Predictions of a model fitted to DFT for materials that may not exist (not simulated directly)

CdSiAs2 in I-42d, Al on Si's site by ML-HSE06 (remark: further charges may be stable) → (0/-1) defect level above the top of the valence band 0.02 eV
Cu3Ga3S4Se2 in C2, Ga vacancy by ML-r2SCAN+rVV10 with HSE06 band edges (remark: further charges may be stable) → (0/-1) defect level above the top of the valence band 0.14 eV
monoclinic Ba2Sc2B4O11 in C2/c, No. 15, Ca on the Ba site (Ca_{Ba}) by ML-r2SCAN with HSE06 band edges (remark: further charges may be stable) → (0/-1) defect level above the top of the valence band 5.02 eV
orthorhombic ScSbTe3 in Pnma, No. 62, Cr on the Sb site (Cr_{Sb}) by ML-HSE06 (remark: further charges may be stable) → (0/-1) defect level above the top of the valence band 0.58 eV